{"formula": "Cd3Ga2S6", "sg": "R3", "xc": "ML-r2SCAN+rVV10", "shear modulus [GPa]": 18.0}